The following values are all machine-learning estimates of the named functional's results, rather than calculations or measurements. Some random noise has been added.

For the complex formed by a Si atom occupying an As lattice site and a vanadium atom occupying a Ga lattice site in cubic gallium arsenide, we find the ML-estimated HSE06 association energy (> 0 is attractive) for neutral pair from neutral constituents to be about 0.66 eV.
Our ML-estimated HSE06 estimate of the pairing energy for neutral pair from neutral constituents (positive if bound) for a Sc–Ag defect pair ($\mathrm{Sc_{B}}$–$\mathrm{Ag_{i}}$) in h-BN (P6$_{3}$/mmc, hexagonal) is 1.9 eV.
The table lists the ML-estimated HSE06 neutral-interstitial binding energy for a single Cl interstitial added to a monovacancy with two Se substituted in its first shell in germanium as 2.6 eV.
Based on ML-estimated HSE06, the binding energy (positive if they attract) (between neutral defects) for C on Y's site next to interstitial Mn in cubic Y2O3 (Ia-3) is estimated at about 4.31 eV.
